Within ML-r2SCAN meta-GGA, PbSe2 (space group I-42d) (at 300 K) is found to have a thermal diffusivity of the lattice of 0.4 mm²/s.
W8Sb16O47Se (space group P1) (at 300 K) was studied in ML-r2SCAN meta-GGA, where its thermal diffusivity of the lattice equals 0.6 mm²/s.
MnYOTe (space group P4/nmm) (at 300 K) was studied in ML-r2SCAN meta-GGA, where its thermal diffusivity of the lattice equals 2.2 mm²/s.
Fr2PoBr6 (space group #225) (300 K) was studied in ML-r2SCAN+rVV10, where its thermal diffusivity of the lattice equals 0.4 mm²/s.
Within ML-r2SCAN+rVV10, Rb4HgAs2 (space group #166) (300 K) is found to have a thermal diffusivity of the lattice of 0.9 mm²/s.
ZnSnSbAs (space group #9) (300 K) was studied in ML-r2SCAN+rVV10, where its thermal diffusivity of the lattice equals 8 mm²/s.
Si2Se3 (space group #148) (300 K) was studied in ML-r2SCAN+rVV10, where its thermal diffusivity of the lattice equals 1.8 mm²/s.
Within ML-r2SCAN+U, MnIn(AlO3)2 (space group #2) (300 K) is found to have a thermal diffusivity of the lattice of 3.9 mm²/s.